## Rb₂HfF₆ in C2/m, no. 12, (101)-oriented surface, from the bulk band edges
ML-HSE06 hybrid DFT results
ionization energy: 9.91 eV

## LaSc₂N₃ in P-3m1, no. 164, (01-12)-oriented surface, from the bulk band edges
ML-HSE06 hybrid DFT results
ionization energy: 3.26 eV

## Cu₂ZnGeTe₂Se₂ in C2, no. 5, (20-3)-oriented surface, from the bulk band edges
ML-HSE06 hybrid DFT results
ionization energy: 5.45 eV

## Li₂VOF₄ in Cmcm, no. 63, (001)-oriented surface, from the bulk band edges
ML-HSE06 hybrid DFT results
ionization energy: 7.41 eV

## Mg₄Be₃ZnTe₂Se₆ in R-3m, no. 166, (11-20)-oriented surface, from the bulk band edges
ML-HSE06 hybrid DFT results
ionization energy: 5.20 eV

## Ta₃Cl₈ in P-3m1, no. 164, (0001)-oriented surface, from the bulk band edges
ML-HSE06 hybrid DFT results
ionization energy: 4.87 eV

## B1 CdO, (110)-oriented surface, from the bulk band edges
ML-HSE06 hybrid DFT results
ionization energy: 5.86 eV

## Ba₃SrRu₂O₉ in P6₃/mmc, no. 194, (0001)-oriented surface, from the bulk band edges
ML-r2SCAN meta-GGA results
ionization energy: 2.56 eV

## KLa₃GeTe₃ in I4₁32, no. 214, (110)-oriented surface, from the bulk band edges
ML-r²SCAN+rVV10 results
ionization energy: 3.80 eV

## C₆H₄CuN₄O₂ in P2₁2₁2₁, no. 19, (103)-oriented surface, from the bulk band edges
ML-HSE06 hybrid DFT results
ionization energy: 7.11 eV

## O₂Se in P6₃mc, no. 186, (10-10)-oriented surface, from the bulk band edges
ML-r²SCAN+rVV10 results
ionization energy: 7.31 eV

## Zn₃Be₂O₅ in C2, no. 5, (201)-oriented surface, from the bulk band edges
ML-HSE06 hybrid DFT results
ionization energy: 7.14 eV

## MgHf4O9 in C2/m, (20-1) surface, from the bulk band edges
ML-r2SCAN meta-GGA results
ionization energy: 7.33 eV

## TeS₂ in R-3m, no. 166, (0001)-oriented surface, from the bulk band edges
ML-HSE06 hybrid DFT results
ionization energy: 6.27 eV

## Cs₃ZnBr₅ in I4/mcm, no. 140, (101)-oriented surface, from the bulk band edges
ML-HSE06 hybrid DFT results
ionization energy: 6.92 eV

## Tb₂SiO₄Se in Pbcm, no. 57, (210)-oriented surface, from the bulk band edges
ML-r2SCAN meta-GGA results
remark: 4f levels left out
ionization energy: 5.59 eV